So the ML-estimated highest phonon frequency of Sr0.97Ca0.03O is 289 cm-1.
So the ML-estimated highest phonon frequency of Rb9Mn2O7 is 517 cm-1.
So the ML-estimated highest phonon frequency of Cu3Se1.8S0.2 is 292 cm-1.